Surrogate-model predictions for materials that may not exist.

[ML-DFT-r2SCAN] ZnCaSiO4 in P2_1/m, no. 11: mean electron mass = 0.48 m_e